Read every value below as a machine-learned estimate of what the stated method would give, not as a calculation or measurement. Some random noise has been added.

For the work of separation of the Ba(110)/tungsten carbide-type MoC(10-10) stack with 11.3 atoms/nm² of O between the layers (remark: this method has passed no lab check, and failed one on pairs that react), ML-r2SCAN+rVV10 yields about 1.1 J/m2.
Using ML-r2SCAN, we find that the relaxed work of adhesion for Ag(111) on Ta-ended TaN(0001) (ε-TaN structure) with B at an areal density of 8.6 nm^-2 where the two meet (remark: not checked against measurements) is 2.0 J/m2.
This section concerns Cu3Au(111) in contact with tetragonal zirconia-type ZrO2(101) across an interface containing Cl at an areal density of 8.8 nm^-2 (remark: not checked against measurements), whose film-substrate work of separation (including relaxation, with the impurity remaining on the surface where it is more stable) in ML-r2SCAN is 0.2 J/m2.
Note that the ML-r2SCAN work of separation after relaxation for a film of Ag(001) on Sc2O3(110) (bixbyite structure) with 1/2 ML of Ti at the interface (remark: not checked against measurements) is 2.31 J/m2.
The ML-r2SCAN prediction for the relaxed separation energy per unit area of the Re(0001)-on-rock salt-type NbN(001) interface carrying 4.1e14 atoms/cm² of H (remark: not checked against measurements) is 2.0 J/m2.
According to ML-r2SCAN+rVV10, the impurity-modified work of separation for Ru(0001) deposited over O at 3.6 atoms per nm² on SrO(110) (rock salt structure) (remark: this method failed a lab check: a work of adhesion's change between two substrates) equals 1.48 J/m².
Method: ML-r2SCAN+rVV10; property: relaxed separation work (lower of the values for leaving the impurity on the film or on the substrate); structure: W(110)/rock salt-type TaN(110) with an amount of S equivalent to 0.92 ML between film and substrate (remark: this method has passed no lab check, and failed one on pairs that react); value: about 3.1 J/m².
As for a layer of Sn(100) on a substrate of Ga-ended Ti2GaC(0001) (211 MAX structure) with 14.4 atoms/nm² of F sandwiched between them (remark: not checked against measurements), the relaxed work of separation (cost per unit area of detaching the film, with the impurity on the more favourable face) with ML-r2SCAN comes out at 0.3 J/m2.
For an overlayer of Li(110) on rock salt-type ZrN(001) with 13.4 atoms of S per square nanometre at the buried interface (remark: not checked against measurements), we find the ML-r2SCAN work of separation (relaxed separated slabs minus the joined interface, per unit area, with the impurity on its preferred side) to be 0.14 J/m2.
With the ML-r2SCAN functional, the separation energy per unit area (after relaxation, impurity kept on the side that minimizes the energy) for TiAl(101)/Ta2C(01-12) (anti-CdI2 structure) with F at 0.62 monolayer coverage between film and substrate (remark: not checked against measurements) works out to 0.9 J/m2.
Modelling NiAl(110) bonded to fluorite-type CoSi2(111) with 0.56 ML of Cl in between (remark: this method has passed no lab check, and failed one on pairs that react) with ML-r2SCAN+rVV10, one finds that the relaxed film-substrate work of separation is about 0.8 J/m2.
For the relaxed separation work for the NiAl(110)-on-LaScO3(100) (orthorhombic perovskite structure) interface carrying N at a coverage of 1/3 ML (remark: not checked against measurements), the ML-r2SCAN value is 1.6 J/m2.
The relaxed separation energy per unit area for CoAl(110) deposited over 1.2e15 H atoms per square centimetre on rhombohedral MoB2-type MoB2(01-12) (remark: not checked against measurements), according to ML-r2SCAN, is 1.77 J/m².
Note that the ML-r2SCAN relaxed separation work (lower of the values for leaving the impurity on the film or on the substrate) for Pb-ended tetragonal perovskite-type PbTiO3(100) coated with Cr(110), with Mg at an areal density of 9.2 nm^-2 at the boundary (remark: not checked against measurements) is 1.5 J/m2.
In the ML-r2SCAN description of zircon-type ZrSiO4(100) coated with Ir(001), with 3.4e14 atoms/cm² of H at the boundary (remark: not checked against measurements), the relaxed work of separation (cost per unit area of detaching the film, with the impurity on the more favourable face) is 0.4 J/m2.
Estimated relaxed separation work (lower of the values for leaving the impurity on the film or on the substrate) for Ir(001) on zircon-type ZrSiO4(100) with 0.38 ML of S where the two meet (remark: not checked against measurements) (ML-r2SCAN): about 0.04 J/m2.
The ML-r2SCAN+rVV10 prediction for the work of separation of the interface between Sb(0001) and Ta2Si(101) (CuAl2 structure) containing an amount of B equivalent to 2.17 ML (remark: this method has passed no lab check, and failed one on pairs that react) is about 0.8 J/m2.
The entry for HfC(001) (rock salt structure) coated with Ag(001), with a sheet density of 2.8e14 B atoms per cm² at the boundary (remark: this method has passed no lab check, and failed one on pairs that react) records the ML-r2SCAN+rVV10 work of separation (relaxed separated slabs minus the joined interface, per unit area, with the impurity on its preferred side) as 2.06 J/m2.
